Estimates, from a fitted model

Exercise 4. Use the fact that the ML-estimated Debye temperature of SiTlIr5 (P4/mmm, no. 123) is 260 kelvin. TeY2 [Fd-3m] is associated with an ML-estimated lattice constant a of 4.604 angstroms. ML-estimated band gap of Cr0.69V0.31O2 is 0.9 eV at RT. The ML-estimated lattice thermal conductivity exhibited by GaAs0.78P0.22 is 43.7 W/mK.